Surrogate-model predictions

crystal; symmetry; system; theory; result
BN; F-43m; nearest-neighbour configuration of substitutional Sn on the B site and one C atom in place of a host B atom; estimated HSE06; binding energy (positive if they attract) (C_B(-1) + Sn_B(+1) → C_B–Sn_B(0)) 1.96 eV
β-Si3N4; -; nearest-neighbour pair of Ta at a site normally held by Si and a single Be atom replacing Si; ML-estimated HSE06; binding energy for Be_Si(-2) + Ta_Si(-1) → Be_Si–Ta_Si(-3) -0.64 eV
cubic BAs; -; Fe_B-V_B complex; surrogate HSE06; binding energy of the complex formed via Fe_B(+1) + v_B(-1) → Fe_B–v_B(0) 1.23 eV
monoclinic HfO2; -; 1NN complex of one Cu atom in place of a host Hf atom with a single Cu atom replacing Hf; estimated HSE06; binding energy (positive if they attract) (Cu_Hf(-2) + Cu_Hf(-2) → Cu_Hf–Cu_Hf(-4)) 0.17 eV
wurtzite BeO; -; nearest-neighbor pair of interstitial Cu and a V_O vacancy; ML-predicted HSE06; pair binding energy at total charge +4 -2.03 eV
crystalline InGaZnO4, with Ga and Zn ordered in rows; -; nearest-neighbour pair of the In vacancy and a vacancy on the Zn sublattice; ML-HSE06; binding energy for v_In(0) + v_Zn(-2) → v_In–v_Zn(-2) 0.77 eV
4H-SiC; P63mc; Li interstitial in the first coordination shell of an interstitial N atom; ML-HSE06; binding energy (positive if they attract) (Li_i(+1) + N_i(+1) → Li_i–N_i(+2)) 0.34 eV
zinc-blende ZnSe; -; silicon substituting for zinc beside chlorine in place of one selenium atom; estimated HSE06; binding energy when E_F lies at mid-gap -1 eV
diamond (C); -; O_C-Be_i pair; surrogate HSE06; complex binding energy, O_C(0) + Be_i(0) → O_C–Be_i(0) 3.77 eV
zinc-blende indium phosphide; -; defect pair of silicon incorporated on the indium sublattice and vanadium in an interstitial position; ML-HSE06; pair binding energy for Fermi energy at the valence band edge (positive = bound) -0.82 eV
β-Ga2O3; C2/m; substitutional As on the O site and Hf at a site normally held by Ga side by side; ML-estimated HSE06; binding energy of the 0 complex 0.21 eV
Hf0.5Zr0.5O2 in hafnia's polar orthorhombic form, with Hf and Zr in alternate (001) planes; -; In_Hf-Co_i complex; ML-HSE06; binding energy of the complex formed via In_Hf(-1) + Co_i(+3) → In_Hf–Co_i(+2) 0.83 eV
zinc-blende ZnTe; -; nearest-neighbour configuration of a single Li interstitial and the Nb-on-Zn substitution; estimated HSE06; association energy for Nb_Zn(0) + Li_i(+1) → Nb_Zn–Li_i(+1) 0.17 eV
anatase (TiO2); -; Sb on Ti's site next to interstitial Li; surrogate HSE06; binding energy (positive if they attract) (Fermi level at the host's own trapped hole's level) -0.09 eV
wurtzite GaN; -; Cl_N substitutional defect as a nearest neighbour of a single Fe interstitial; ML-estimated HSE06; binding energy in the neutral charge state 0.3 eV
rutile GeO2; -; 1NN complex of Cl at a site normally held by O with a single Be atom replacing Ge; ML-HSE06; energy gain upon Be_Ge(-1) + Cl_O(+1) → Be_Ge–Cl_O(0) 1.57 eV